Estimates for ideal, clean interfaces

At the ML-estimated r2SCAN+rVV10 level, the Nb3Si2 (110)/silver metasilicate (001) interface (remark: this method failed a lab check: work of separation) shows an ideal work of separation of 3.3 J m⁻².
At the ML-estimated r2SCAN+rVV10 level, the neodymium orthoborate (100)/lanthanum copper oxyselenide (101) interface shows an ideal work of separation of 0.84 J m⁻².
According to ML-estimated r2SCAN+rVV10, Fm-3m LaH2(111) on P4/mmm MnIr(112) has an ideal work of separation of 2.42 J m⁻².
At the ML-estimated r2SCAN+rVV10 level, the hexagonal cadmium selenide (0001)B/SrMg2As2 (0001) interface shows an ideal work of separation of 0.93 J m⁻².
According to ML-estimated r2SCAN+rVV10, the Cr5B3 (112)/bismuth oxysulfide (110) interface (remark: this method failed a lab check: work of separation) has an ideal work of separation of 2.76 J m⁻².
According to ML-estimated r2SCAN+rVV10, Zn(0001) on Sn-ended CaSnO3(010) (orthorhombic perovskite structure) (remark: this method failed a lab check: a work of adhesion's change between two substrates) has an ideal work of separation of 1.12 J m⁻².
According to ML-estimated r2SCAN+rVV10, the NdCd (110)/barium zirconate (110) interface (remark: this method failed a lab check: work of separation) has an ideal work of separation of 1.29 J m⁻².
At the ML-estimated r2SCAN+rVV10 level, P-6m2 ZrTe(10-11) on I4/mmm In(001) shows an ideal work of separation of 1.86 J m⁻².
At the ML-estimated r2SCAN+rVV10 level, P63/mmc RhTe(10-10) on Pm-3m AuZn(111) shows an ideal work of separation of 1.5 J m⁻².
According to ML-estimated r2SCAN+rVV10, the rhodium (110)/zirconium nitride (100) interface has an ideal work of separation of 3.48 J m⁻².
According to ML-estimated r2SCAN+rVV10, the antimony (0001)/niobium monoboride (111) interface (remark: this method has passed no lab check, and failed one on pairs that react) has an ideal work of separation of 1.48 J m⁻².
According to ML-estimated r2SCAN+rVV10, I4/m Ga2Te5(101) on P212121 GeF2(011) has an ideal work of separation of 0.19 J m⁻².
According to ML-estimated r2SCAN+rVV10, the tetragonal barium titanate (110)/gadolinium scandate (100) interface has an ideal work of separation of 2.83 J m⁻².
At the ML-estimated r2SCAN+rVV10 level, the Hf3Al3C5 (0001)/gold (100) interface shows an ideal work of separation of 3.28 J m⁻².
At the ML-estimated r2SCAN+rVV10 level, Pm-3m LiTl(100) on P-3m1 SiTe2(0001) shows an ideal work of separation of 1.47 J m⁻².
At the ML-estimated r2SCAN+rVV10 level, the titanium aluminide (101)/selenium (10-10) interface (remark: this method failed a lab check: work of separation) shows an ideal work of separation of 3.04 J m⁻².